a-W$_{0.58}$Ti$_{0.28}$Zr$_{0.09}$Al$_{0.05}$O$_{2.555}$ | ML-r2SCAN (remark: a learned potential made the glass) | static dielectric constant 13
orthorhombic ordered In$_{2}$Se$_{0.5}$S$_{2.5}$ (Imma, No. 74), sulfur-on-indium antisite | ML-HSE06 (remark: further charges may be stable) | (0/+1) donor level above the valence band 1.0 eV
monoclinic C$_{6}$H$_{9}$ClINO (P2$_{1}$/c, No. 14) | ML-r²SCAN+rVV10 | estimated band gap E$_{g}$ 3.1 eV
trigonal AcYPuO$_{6}$ (actinium yttrium plutonium oxide) (P$\bar{3}$, No. 147) | ML-r2SCAN | estimated band gap E$_{g}$ 0.8 eV
(10$\bar{1}$2) hexagonal BaIn$_{2}$Ge$_{6}$Sn$_{2}$ surface (P6$_{3}$/mmc, No. 194) | ML-r2SCAN | electron work function 4.0 eV
amorphous Hf68Sc32 oxynitride with 10% N | ML-r²SCAN+rVV10 (remark: a learned potential made the glass) | formation energy -3.5 eV per atom
a-Ge$_{0.06}$Si$_{0.17}$As$_{0.45}$Se$_{0.32}$ | an ML model of a learned potential | volumetric mass density 3.9 g cm⁻³
rhombohedral Sc$_{15}$LuN$_{16}$ (scandium lutetium nitride) (R3c, No. 161), (10$\bar{1}$4) slab | ML-r2SCAN | surface energy 1.5 J/m2
(01$\bar{1}$) triclinic K$_{2}$CdY$_{2}$O$_{8}$·2H$_{2}$O surface (P$\bar{1}$, No. 2), from the bulk band edges | ML-HSE06 | valence band maximum below the vacuum level 5.3 eV
Rh(001) on C(111) (diamond structure) | ML-r²SCAN+rVV10 with HSE06 band edges | Schottky barrier height for electrons 4.0 eV
a-Si$_{0.57}$Sn$_{0.43}$O$_{2}$ | ML-r²SCAN+rVV10 (remark: a learned potential made the glass) | E-modulus 74 GPa
LiLa2YTa2O8F4 (P2/c), (10-1) surface, from the bulk band edges | ML-r2SCAN | valence band maximum below the vacuum level 7.0 eV